Machine-learning estimates, not calculations

Within ML-predicted r2SCAN+rVV10, I4/mmm MoSi2(001) on P63/mmc Nb2AlC(0001) is found to have a work of separation of 4.91 J/m^2. orthorhombic Nb5B6(010) deposited on cubic silver(100) was studied in ML-predicted r2SCAN+rVV10, where its work of separation equals 2.82 J/m^2. Within ML-predicted r2SCAN+rVV10, hexagonal tantalum diboride (10-11) deposited on cubic tantalum carbide (100) is found to have a work of separation of 2.25 J/m^2. Within ML-predicted r2SCAN+rVV10, Fm-3m La(100) on Pm-3m KMgF3(100) (remark: this method failed a lab check: work of separation) is found to have a work of separation of 0.57 J/m^2. the platinum(111)/rutile-type titanium dioxide (101) interface was studied in ML-predicted r2SCAN+rVV10 (remark: this method failed a lab check: a work of adhesion's change between two substrates), where its work of separation equals 1.09 J/m^2. Within ML-predicted r2SCAN+rVV10, the CuZn(110)/B-terminated magnesium diboride (10−14) interface (remark: this method has passed no lab check, and failed one on pairs that react) is found to have a work of separation of 2.1 J/m^2. tetragonal copper dialuminide (101) deposited on hexagonal magnesium telluride (10-10) was studied in ML-predicted r2SCAN+rVV10 (remark: this method failed a lab check: work of separation), where its work of separation equals 0.67 J/m^2. Within ML-predicted r2SCAN+rVV10, hexagonal scandium diboride (10-11) deposited on hexagonal zirconium(0001) is found to have a work of separation of 3.74 J/m^2. cubic LaZn(100) deposited on tetragonal lanthanum copper oxyselenide (100) was studied in ML-predicted r2SCAN+rVV10 (remark: this method failed a lab check: work of separation), where its work of separation equals 1.86 J/m^2. cubic calcium selenide (100) deposited on orthorhombic thorium disulfide (100) was studied in ML-predicted r2SCAN+rVV10, where its work of separation equals 0.34 J/m^2. Within ML-predicted r2SCAN+rVV10, orthorhombic Cu3Sn(001) deposited on hexagonal lithium peroxide (10-10) (remark: this method failed a lab check: work of separation) is found to have a work of separation of 0.49 J/m^2. cubic lutetium monosulfide (100) deposited on cubic yttrium antimonide (100) was studied in ML-predicted r2SCAN+rVV10, where its work of separation equals 0.88 J/m^2. monoclinic Ni3Sn4(001) deposited on orthorhombic iron monoboride (001) was studied in ML-predicted r2SCAN+rVV10, where its work of separation equals 3.02 J/m^2. Within ML-predicted r2SCAN+rVV10, I4/m Ga2Te5(100) on Pnnm InS(010) is found to have a work of separation of 0.2 J/m^2. P63/mmc CuS(0001) on Fdd2 Sr3P4(010) was studied in ML-predicted r2SCAN+rVV10 (remark: this method failed a lab check: work of separation), where its work of separation equals 1.11 J/m^2. tetragonal barium titanate (100) deposited on rhombohedral strontium nitride bromide (0001) was studied in ML-predicted r2SCAN+rVV10, where its work of separation equals 0.35 J/m^2. cubic triiron aluminide (110) deposited on tetragonal Ba2ZrO4(001) was studied in ML-predicted r2SCAN+rVV10 (remark: this method failed a lab check: work of separation), where its work of separation equals 0.98 J/m^2. Within ML-predicted r2SCAN+rVV10, cubic cesium(110) deposited on cubic cesium lead fluoride (110) (remark: this method failed a lab check: work of separation) is found to have a work of separation of 0.27 J/m^2. Within ML-predicted r2SCAN+rVV10, the copper(111)/zinc fluoride (100) interface (remark: this method has passed no lab check, and failed one on pairs that react) is found to have a work of separation of 0.47 J/m^2. the iridium(001)/lanthanum aluminate (10−10) interface was studied in ML-predicted r2SCAN+rVV10 (remark: this method failed a lab check: a work of adhesion's change between two substrates), where its work of separation equals 1.42 J/m^2. Within ML-predicted r2SCAN+rVV10, tetragonal Pd4Se(100) deposited on cubic zirconium dodecaboride (110) is found to have a work of separation of 3.94 J/m^2. Within ML-predicted r2SCAN+rVV10, cubic potassium(100) deposited on cubic germanium telluride (100) (remark: this method failed a lab check: work of separation) is found to have a work of separation of 0.64 J/m^2. cubic scandium dodecaboride (111) deposited on orthorhombic Cu3Al(100) was studied in ML-predicted r2SCAN+rVV10, where its work of separation equals 4.08 J/m^2. cubic hafnium carbide (100) deposited on monoclinic calcium dialuminate (110) was studied in ML-predicted r2SCAN+rVV10 (remark: this method failed a lab check: work of separation), where its work of separation equals 1.33 J/m^2.